Output of a DFT surrogate for known or invented materials (not first-principles results)

With ML-r²SCAN, we obtain for amorphous Ga50In26Zr12Sn12 oxide (remark: a learned potential made the glass) a zero-frequency dielectric constant of 14.5.

With ML-DD-r2SCANH with spin-orbit coupling, we obtain for Cr$_2$BaSiAs$_{12}$N$_2$O$_{21}$ [P1] an estimated band gap of 4.08 eV.

Calculations on Sr2FePtO6 [P21/c] with ML-r²SCAN (remark: without LO-TO splitting) yield a maximum zone-center phonon frequency (no LO-TO splitting) of 690 1/cm.

Calculations on amorphous Al-Si-Mg-O (cation ratio Al:Si:Mg = 57:26:17) with ML-r2SCAN+rVV10 (remark: a learned potential made the glass) yield a density ρ of 2.89 g/cc.

With ML-PBEsol, we obtain for Ta$_8$C$_2$N$_3$ [C2/m] an estimated band gap of 0.00 eV.

With ML-PBEsol, we obtain for the (20-1) surface of Y8CoSn2 [C2/m] a work function φ of 3.16 eV.

Calculations on the Sc_Cu–Cu_Sc double antisite in ScNi$_4$Cu$_3$O$_{12}$ [Im$\bar{3}$] (charge: 0) with ML-r²SCAN yield a ΔE for site exchange of a nearby atom pair of 1.68 eV.

Calculations on ScMg15Ga16Al16 [P-3m1] with ML-r²SCAN yield a compression modulus of 63 GPa.

Calculations on amorphous La47Al38Ge15 oxide with an ML model of a learned potential yield a density ρ of 4.79 g/cc.

Calculations on Im-3m Nb(110) on P63mc InN(10-10) with ML-r2SCAN+rVV10 with HSE06 band edges (remark: this method failed a lab check) yield an electron Schottky barrier of -0.77 eV.

With ML-r²SCAN, we obtain for the In$_8$Rh$_3$Y$_3$(100) surface [Immm] a work function φ of 4.11 eV.

Calculations on Sr vacancy migration in SrBa$_2$Ge$_2$ [P4/mbm] (path: the easiest) with ML-r2SCAN on a learned potential's paths yield a migration barrier of 0.86 eV.